Estimates, from a fitted model

# ML-estimated formation enthalpy [eV/atom]; ML-estimated bulk modulus [GPa]; ML-estimated Debye temperature [kelvins]
CuF6Mn | -2.21 25.3 339
Ce3S7Sr | -2.22 69 295
Bi2NiO4 | -1.27 66 252
BGaNb (Cmcm) | -0.54 185 519
CaCeO3 | -3.56 120 452
Na2O3 | -1.07 36.0 402
LiFeF4 | -2.77 61 461
Cd2Ta | 0.12 117 243
BaGa6 | -0.32 54 290
Cl3N (Pm-3m) | 0.12 6.9 160
Mo3C | -0.10 300 530
SbPt3 | -0.33 203 206
CsErF4 | -3.96 42.0 236
RbCl0.85Br0.15 | -2.21 16.4 162
Co2GeNi (Fm-3m) | -0.21 201 363
AsNdO19V6 | -2.42 63 383
Ge4Se9Sr | -0.61 28.4 193
SrCe0.94Al0.06O2.975 (Pnma) | -3.53 113 406
Al2Cu3HgO7 | -1.75 114 399
ClSY | -2.52 31.3 252
P2Se8Sr3 | -1.22 34.2 208
Tm0.96O0.3Te0.7 | -2.00 75 201
Fe4Li | 0.05 114 411
Sb12Zr | -0.15 44.5 209